Surrogate-model predictions

Crystal, Space group, Functional, Remark, Highest optical phonon frequency at Γ [1/cm]
cubic Gd3Co5O12, "Ia-3d, cubic", ML-PBEsol, without LO-TO splitting, 679
triclinic InSbO4·H2O, "P-1, triclinic", ML-r2SCAN, without LO-TO splitting, 3365
hexagonal Dy3MnCrS7, "P63, hexagonal", ML-r2SCAN, without LO-TO splitting, 378
monoclinic Ac3FeAl2O9, "C2/m, monoclinic", ML-r2SCAN+U, without LO-TO splitting, 759
tetragonal SnCrTeO6, "P42nm, tetragonal", ML-r2SCAN+U, without LO-TO splitting, 777
rhombohedral Cs8NaLa3YAg3Br24, "R-3c, rhombohedral", ML-r2SCANh, without LO-TO splitting, 213
monoclinic K2BaHgSb2, "C2/m, monoclinic", ML-r2SCAN+rVV10, without LO-TO splitting, 155
rhombohedral lithium azide, "R-3m, rhombohedral", ML-r2SCAN, without LO-TO splitting, 2249
rhombohedral K2BaMo2O8, "R3m, rhombohedral", ML-r2SCAN, without LO-TO splitting, 918
cubic SbAt, "F-43m, cubic", ML-r2SCAN, without LO-TO splitting, 151
Sr2FeInO6, P-1, ML-r2SCAN+U, without LO-TO splitting, 722
monoclinic CdBi3Mn4O12, "Pm, monoclinic", ML-r2SCAN+U, without LO-TO splitting, 598
hexagonal HfFe6Si6, "P6/mmm, hexagonal", ML-r2SCAN, without LO-TO splitting, 457
cubic Co20Ga3B6, "Fm-3m, cubic", ML-r2SCAN, without LO-TO splitting, 578
hexagonal Li4Re3Ag2O9, "P63/mcm, hexagonal", ML-r2SCAN, without LO-TO splitting, 807
orthorhombic perovskite samarium scandium oxide, -, ML-PBE0, without LO-TO splitting, 676
monoclinic niobium dioxide fluoride, "C2/c, monoclinic", ML-r2SCAN, without LO-TO splitting, 964
monoclinic Ca2NbGa2SbO10, "P21/c, monoclinic", ML-r2SCAN, without LO-TO splitting, 850
tetragonal platinous sulfide, "P42/m, tetragonal", ML-r2SCAN, without LO-TO splitting, 441
Ba3Sn2WO9, P63mc, ML-r2SCAN+U, without LO-TO splitting, 796
orthorhombic Y4CuHgSe8, "Immm, orthorhombic", ML-r2SCAN+rVV10, without LO-TO splitting, 233
RaTiTeO6, P312, ML-r2SCAN, without LO-TO splitting, 692
rhombohedral LuFe2CrO6, "R3, rhombohedral", ML-r2SCAN+U, without LO-TO splitting, 663
tetragonal Fe2O(PO4), "I41/amd, tetragonal", ML-r2SCAN, without LO-TO splitting, 1041
orthorhombic ZnFe2GeN4, "Pca21, orthorhombic", ML-r2SCAN, without LO-TO splitting, 732
tetragonal Ti9V5CdSe11, "P4/nmm, tetragonal", ML-r2SCAN, without LO-TO splitting, 332
Ca8RhSi2O14, C2, ML-r2SCAN, without LO-TO splitting, 940
Si2TeS3, Cm, ML-r2SCAN+rVV10, without LO-TO splitting, 601
orthorhombic MnAs4O7, "Cmcm, orthorhombic", ML-r2SCAN+U, without LO-TO splitting, 845
SrCaFeRuO6, P21, ML-r2SCAN+rVV10, without LO-TO splitting, 763
tetragonal Y2Pd9Sb, "P4/mmm, tetragonal", ML-r2SCAN, without LO-TO splitting, 210
orthorhombic Li2BiWO4(AsO4), "Ibca, orthorhombic", ML-r2SCAN, without LO-TO splitting, 967